Surrogate-model predictions for known or invented materials (not calculations):

ML-r2SCAN+rVV10 predicts that Sc$_2$Sn$_2$S$_5$ in C2/m has a Debye sound velocity v$_D$ of 2.78 km s⁻¹.